# ML estimates

ScCaLiCl₆ (space group P3̄1c) by ML-r²SCAN+rVV10 -> m_h (∥ ab) 6.4 m0
Mg₂La₂SbAsO₂ (space group P4mm) by ML-r2SCAN meta-GGA -> m_h (∥ ab) 0.32 m0
CoNaFr₂F₆ (space group I4/mmm) by ML-r²SCAN+U -> m_h (∥ ab) 14.6 m0
SrTlLiCl₆ (space group P3̄1c) by ML-r²SCAN+rVV10 -> m_h (∥ ab) 10.0 m0
Ta₂BaO₆ (space group P3̄1m) by ML-r2SCAN meta-GGA -> m_h (∥ ab) 1.52 m0
Cs3Sr2Cl7 (space group I4/mmm) by ML-r²SCAN+rVV10 -> m_h (∥ ab) 5.4 m0
KNb₃O₁₂Se₂ (space group P6₃) by ML-r2SCAN meta-GGA -> m_h (∥ ab) 7.3 m0
AcNaNH (space group P4/nmm) by ML-r2SCAN meta-GGA -> m_h (∥ ab) 0.92 m0
YCr₃Ga₄O₁₂ (space group R32) by ML-r²SCAN+U -> m_h (∥ ab) 7.9 m0
As2O5 (space group P41212) by ML-r2SCAN meta-GGA -> m_h (∥ ab) 5.8 m0
URb₂O₄ (space group I4/mmm) by ML-r2SCAN meta-GGA -> m_h (∥ ab) 2.81 m0
PtKPS₄ (space group P4₂/mnm) by ML-r²SCAN+rVV10 -> m_h (∥ ab) 2.73 m0
PbTl₄Na₂F₈ (space group R3̄) by ML-r2SCAN meta-GGA -> m_h (∥ ab) 3.04 m0
SnCa₂Cl₆ (space group P3̄1m) by ML-r²SCAN+rVV10 -> m_h (∥ ab) 1.56 m0
C8H9CuF8P4Sb (space group P4/nmm) by ML-r²SCAN+rVV10 -> m_h (∥ ab) 3.7 m0
Rb2KHfOF5 (space group I4mm) by ML-r2SCAN meta-GGA -> m_h (∥ ab) 6.1 m0
Al2VCl4(AsCl4) (space group I-4m2) by ML-r2SCAN meta-GGA -> m_h (∥ ab) 12.0 m0
MnSr₂BaO₅ (space group I4/mcm) by ML-r²SCAN+U -> m_h (∥ ab) 5.1 m0
IrKSe₂ (space group P3̄m1) by ML-r2SCAN meta-GGA -> m_h (∥ ab) 1.03 m0
NdBiV2O8 (space group I-4m2) by ML-r2SCAN meta-GGA -> m_h (∥ ab) 1.86 m0
MgAc₂N₂I₂ (space group I4/mmm) by ML-r²SCAN+rVV10 -> m_h (∥ ab) 0.55 m0
RhSm₃Na₃O₈ (space group R3̄m) by ML-r2SCAN meta-GGA -> m_h (∥ ab) 3.5 m0
Cr₃VO₆ (space group R3) by ML-r²SCAN+U -> m_h (∥ ab) 10.4 m0
CsCu(PdO3)2 (space group R-3) by ML-r2SCAN meta-GGA -> m_h (∥ ab) 3.00 m0
Co₂MgF₆ (space group P4₂/mnm) by ML-r²SCAN+U -> m_h (∥ ab) 17.1 m0
Pt₂Cu₂O₅Br₂ (space group P4̄) by ML-r2SCAN meta-GGA -> m_h (∥ ab) 2.99 m0
SnGe₂As₂S₇ (space group R3̄m) by ML-r²SCAN+rVV10 -> m_h (∥ ab) 0.66 m0
Na2BaGeO4 (space group I-42m) by ML-r2SCAN meta-GGA -> m_h (∥ ab) 3.6 m0
CdBaO₂ (space group P3₁21) by ML-r2SCAN meta-GGA -> m_h (∥ ab) 4.7 m0
Ti₃Ca₄Rb₂O₁₁ (space group R3̄m) by ML-r²SCAN+rVV10 -> m_h (∥ ab) 2.15 m0
ordered K₀.₅Na₀.₅ZnBr₃ (space group R3̄) by ML-r²SCAN+rVV10 -> m_h (∥ ab) 3.6 m0
CsLuB₄H₁₆ (space group I4₁/a) by ML-r2SCAN meta-GGA -> m_h (∥ ab) 9.4 m0